Formula, Symmetry, Theory, me* [m_0]
TlNa2CdF8, P2/m, ML-r²SCAN+rVV10, 10
C13H16N4O7, P-1, ML-r²SCAN+rVV10, 10
potassium sodium vanadium sulfide (KNaV2S6), C2/c, ML-r2SCAN, 3
K4GeCr4·14H2O, C2, ML-r²SCAN+rVV10, 8
RbKFe2Br8, P-1, ML-r²SCAN+U+rVV10, 33
barium titanium zirconium oxide (BaTiZr3O9), P1, ML-r2SCAN, 10
Bi5GaGeO21Si5, P1, ML-r2SCAN, 1.0
C15H13ClO5, P-1, ML-r²SCAN+rVV10, 8
AsCsO4Pd, P2_1/m, ML-r2SCAN, 3
GdLiO5S, P2_1/c, ML-r2SCAN, 30
calcium tin telluride (Ca4SnTe5), C2/m, ML-r²SCAN+rVV10, 0.4
Ca2(O2)Br3, C2/m, ML-r2SCAN, 23
B15H10ClN3O5, P-1, ML-r²SCAN+rVV10, 7
potassium silver titanium sulfide (K2Ag2TiS4), C222, ML-r²SCAN+rVV10, 1.2
calcium aluminum fluoride (CaAlF5), P2_1/c, ML-r2SCAN, 0.6
Dy2S2Te, Pnma, ML-r2SCAN, 0.4
rubidium chromium tin selenide (RbCrSnSe4), Pm, ML-r²SCAN+rVV10, 0.5
yttrium magnesium oxide (YMgO3), C2/c, ML-r²SCAN+U, 2.3
lanthanum nickel tungsten oxide (La2NiWO6), I4/m, ML-r²SCAN+U, 5
gadolinium tantalum oxide (GdTaO4), Cmc2_1, ML-r2SCAN, 1.8
Ca2IP5Sr6, Cmce, ML-r²SCAN+rVV10, 0.7
S3Sb, P2_1/c, ML-r²SCAN+rVV10, 0.6
C20H34N4O18U2, P-1, ML-r²SCAN+rVV10, 38
Gd4O3(BO3)2, C2/m, ML-r2SCAN, 4